Surrogate-model predictions for materials that may not exist

At the ML-r2SCAN level, Pd on a GaAs(001) substrate shows an interface energy of -1.26 J/m².
According to ML-r2SCAN, Ti3Pd5 on a ZnO(000-1) substrate has an interface energy of -1.65 J/m².
According to ML-r2SCAN, Hf on an InGaAs2(001) substrate has an interface energy of -0.75 J/m².
At the ML-r2SCAN level, Er3Si5 on a ZnO(10-10) substrate shows an interface energy of -3.59 J/m².
According to ML-r2SCAN, Ti3Rh5 on a diamond(001) substrate has an interface energy of 3.96 J/m².
At the ML-r2SCAN level, Ta5Si3 on a CdTe(001) substrate shows an interface energy of 1.35 J/m².
According to ML-r2SCAN, TiAl3 on a GaAs(001) substrate has an interface energy of 0.91 J/m².
According to ML-r2SCAN, ZrN on a SiGe(110) substrate has an interface energy of 1.66 J/m².
According to ML-r2SCAN, α-FeSi2 on a GaN(10-10) substrate has an interface energy of 1.71 J/m².
According to ML-r2SCAN, TaNi2 on a CdS(000-1) substrate has an interface energy of 0.69 J/m².
At the ML-r2SCAN level, Er5Si3 on a Si(001) substrate, with Au segregated at the interface shows an interface energy of 0.30 J/m².
According to ML-r2SCAN, CuAl on a CdZnTe2(110) substrate has an interface energy of 1.00 J/m².